{"compound": "PuBaK2F8", "space_group": "I-4m2", "system": "neutral missing potassium atom, K-rich", "method": "ML-DFT-r2SCAN", "formation energy [eV]": 6.05}
{"compound": "SnPd3P7", "space_group": "P21/m", "system": "neutral missing phosphorus atom, P-rich", "method": "ML-DFT-r2SCAN", "formation energy [eV]": 1.59}
{"compound": "Pt2RuV", "space_group": "Pmmn", "system": "neutral missing vanadium atom, V-rich", "method": "ML-DFT-r2SCAN", "formation energy [eV]": 2.90}
{"compound": "Nb6Th20RaN27", "space_group": "P-6m2", "system": "neutral missing nitrogen atom, N-rich", "method": "ML-DFT-r2SCAN", "formation energy [eV]": 2.42}
{"compound": "TaAl2O5", "space_group": "Pnnm", "system": "neutral missing tantalum atom, Ta-rich", "method": "ML-DFT-r2SCAN", "formation energy [eV]": 2.57}
{"compound": "Sr4Cr3Ge4WO24", "space_group": "P-1", "system": "neutral missing tungsten atom, W-rich", "method": "ML-DFT-r2SCAN", "formation energy [eV]": 14.02}
{"compound": "PbLi2GeS4", "space_group": "I-42m", "system": "neutral missing sulfur atom, S-rich", "method": "ML-DFT-r2SCAN", "formation energy [eV]": 1.98}
{"compound": "Zn4AgRh3", "space_group": "P4/mmm", "system": "neutral missing zinc atom, Zn-rich", "method": "ML-DFT-r2SCAN", "formation energy [eV]": 1.94}
{"compound": "SnTi2ScN2", "space_group": "P63/mmc", "system": "neutral missing nitrogen atom, N-rich", "method": "ML-DFT-r2SCAN", "formation energy [eV]": 4.03}
{"compound": "In4BeAs4Se", "space_group": "R3m", "system": "neutral missing beryllium atom, Be-rich", "method": "ML-r2SCAN+rVV10", "formation energy [eV]": 2.22}
{"compound": "Y5Ge3", "space_group": "P63/mcm", "system": "neutral missing germanium atom, Ge-rich", "method": "ML-DFT-r2SCAN", "formation energy [eV]": 3.70}
{"compound": "WSnAg3Zn4Ti5", "space_group": "P2/m", "system": "neutral missing titanium atom, Ti-rich", "method": "ML-DFT-r2SCAN", "formation energy [eV]": 1.72}
{"compound": "NiLaS3", "space_group": "P21", "system": "neutral missing nickel atom, Ni-rich", "method": "ML-DFT-r2SCAN", "formation energy [eV]": 1.33}
{"compound": "PtIr2V", "space_group": "Ama2", "system": "neutral missing platinum atom, Pt-rich", "method": "ML-DFT-r2SCAN", "formation energy [eV]": 2.39}
{"compound": "CuRuLa2O6", "space_group": "P21/c", "system": "neutral missing oxygen atom, O-rich", "method": "ML-DFT-r2SCAN", "formation energy [eV]": 3.82}
{"compound": "ZnCaSe2", "space_group": "R-3m", "system": "neutral missing selenium atom, Se-rich", "method": "ML-r2SCAN+rVV10", "formation energy [eV]": 3.34}
{"compound": "SnCuNi2", "space_group": "Pmmn", "system": "neutral missing tin atom, Sn-rich", "method": "ML-DFT-r2SCAN", "formation energy [eV]": 2.22}
{"compound": "Mo2Cd2ThLa2O13", "space_group": "I4/mcm", "system": "neutral missing oxygen atom, O-rich", "method": "ML-DFT-r2SCAN", "formation energy [eV]": 4.09}
{"compound": "Li6GeCl8S", "space_group": "I41/amd", "system": "neutral missing germanium atom, Ge-rich", "method": "ML-DFT-r2SCAN", "formation energy [eV]": 4.38}
{"compound": "V4N", "space_group": "P3121", "system": "neutral missing nitrogen atom, N-rich", "method": "ML-DFT-r2SCAN", "formation energy [eV]": 3.86}
{"compound": "PtSc3Te2", "space_group": "Fddd", "system": "neutral missing tellurium atom, Te-rich", "method": "ML-DFT-r2SCAN", "formation energy [eV]": 3.55}
{"compound": "PdNb3Ti2", "space_group": "P-1", "system": "neutral missing titanium atom, Ti-rich", "method": "ML-DFT-r2SCAN", "formation energy [eV]": 2.61}
{"compound": "ThScN2", "space_group": "R-3m", "system": "neutral missing nitrogen atom, N-rich", "method": "ML-DFT-r2SCAN", "formation energy [eV]": 4.28}
{"compound": "Ti2RaSb2", "space_group": "I4/mmm", "system": "neutral missing titanium atom, Ti-rich", "method": "ML-DFT-r2SCAN", "formation energy [eV]": 1.07}
{"compound": "Rh3MnS4", "space_group": "P-43m", "system": "neutral missing sulfur atom, S-rich", "method": "ML-r2SCAN+rVV10", "formation energy [eV]": 2.89}
{"compound": "Hf5Y3N8", "space_group": "R-3m", "system": "neutral missing nitrogen atom, N-rich", "method": "ML-DFT-r2SCAN", "formation energy [eV]": 4.01}
{"compound": "BeSiO3", "space_group": "P21/c", "system": "neutral missing silicon atom, Si-rich", "method": "ML-DFT-r2SCAN", "formation energy [eV]": 14.06}
{"compound": "In3Nd6O14", "space_group": "P3", "system": "neutral missing oxygen atom, O-rich", "method": "ML-r2SCAN+rVV10", "formation energy [eV]": 0.07}
{"compound": "Sc15Pd2La2", "space_group": "R-3m", "system": "neutral missing scandium atom, Sc-rich", "method": "ML-DFT-r2SCAN", "formation energy [eV]": 1.38}
{"compound": "HfNb2Ge2", "space_group": "P4/mbm", "system": "neutral Ge vacancy, Ge-rich", "method": "ML-DFT-r2SCAN", "formation energy [eV]": 2.65}
{"compound": "TiAlLaBaO6", "space_group": "P4/nmm", "system": "neutral missing oxygen atom, O-rich", "method": "ML-DFT-r2SCAN", "formation energy [eV]": 6.08}
{"compound": "AlAsO4", "space_group": "Cmcm", "system": "neutral missing oxygen atom, O-rich", "method": "ML-DFT-HSE06", "formation energy [eV]": 2.19}